Slide 4: Sc3Bi3P2RuO16 at a glance
ML-estimated low-frequency dielectric constant: 16.0

Slide 4: Ni(SbS3)2 at a glance
ML-estimated low-frequency dielectric constant: 23.0

Slide 4: YbAgMoWO8 at a glance
ML-estimated low-frequency dielectric constant: 14.4

Slide 4: InNdS3 at a glance
ML-estimated low-frequency dielectric constant: 19.6

Slide 4: K3SmS3O12 at a glance
ML-estimated low-frequency dielectric constant: 8.0